Machine-learning estimates, not calculations

[ML-predicted HSE06] rutile SnO2, Ga at a Sn site paired with a P atom occupying a Sn site (remark: shallow levels aren't counted): +1/0 level, VBM-referenced = 0.64 eV
[estimated HSE06] HfO2 (Pca21), W on Hf's site next to interstitial Hf: defect-pair binding energy for W_Hf(0) + Hf_i(+1) → W_Hf–Hf_i(+1) = 1.76 eV
[estimated HSE06] hexagonal La2O3, Hf_La-N_i complex: binding energy (attraction positive) for Hf_La(+1) + N_i(+1) → Hf_La–N_i(+2) = 0.46 eV
[estimated HSE06] SiGe, interstitial Cr in charge state 0, ordered zinc-blende: migration barrier = 0.83 eV
[ML-r²SCAN] 4H-silicon carbide, interstitial vanadium diffusion, +1 charge state: migration barrier = 2.99 eV
[surrogate HSE06] monoclinic Ga2O3, Te on O's site next to Y on Ga's site: binding energy (positive if they attract) (between neutral defects) = -0.08 eV
[ML-predicted HSE06] cuprite Cu2O, N on O's site next to Ti on Cu's site: fixed-charge binding energy (q = +1) = 0.44 eV
[estimated HSE06] rock-salt MgO, nearest-neighbour pair of K at an interstitial site and the O vacancy (remark: shallow levels aren't counted): (+2/+1) level measured from the valence band maximum = 2.95 eV